Calculated results with some random noise added

[approximate hybrid DFT (HSE06)] θ-Al2O3 (C2/m), Hf on Al's site next to interstitial H: transition level above valence band (+2/0) = 3.69 eV